# Output of a DFT surrogate for materials that may not exist

Au2GeS3 (Pnnm) by ML-r2SCAN with spin–orbit coupling => conduction-band spin splitting 0 meV
Cs₄Mo₂S₃O₃ (P1̄, no. 2) by ML-r2SCAN+rVV10 => energy separation to the next valence band of the same spin 0.17 eV
BaRa₃Ga₁₂O₂₂ (Pnnm, no. 58) by ML-r2SCAN => energy separation ΔE to the next valence band 0.00 eV
trigonal GeO₂(101̄1) on top of Ba₃Nb₂O₈(0001) by ML-r2SCAN+rVV10 => shortest distance across the interface 1.9 Å
Ca₁₂CrV₇O₃₂ (P1, no. 1) by ML-r2SCAN => predicted band gap volume deformation potential 0.1 eV
C8H10ErSe4 (P21/m) by ML-r2SCAN+rVV10 => average phonon frequency ⟨ω⟩ 1020 cm-1
Sb₂Te(0001) on top of YPt₂(110) by ML-r2SCAN+rVV10 => contact potential difference V_CPD 0.2 eV
AsOBr₃ (P1, no. 1) by ML-r2SCAN+rVV10 => vibrational Helmholtz energy A_vib at 1000 K -446 meV atom⁻¹